Output of a DFT surrogate for known or invented materials (not first-principles results).

Ir(111) on Mo-ended Mo3Si(001) (A15 structure)
functional: ML-r2SCAN+rVV10
remark: this method failed a lab check
work of separation (WoS): 4.71 J/m2

1L-ZrS2 supported on Rh(110)
functional: ML-r2SCAN+rVV10
energy per unit area to separate the interface into unrelaxed slabs: 2.37 J/m2

IrFe14BaO20 [P4mm, No. 99]
functional: ML-r2SCAN+U
shear modulus: 61 GPa

W(110) on TaC(110) (rock salt structure)
functional: ML-r2SCAN+rVV10
remark: this method failed a lab check
work of separation (WoS): 5.40 J/m2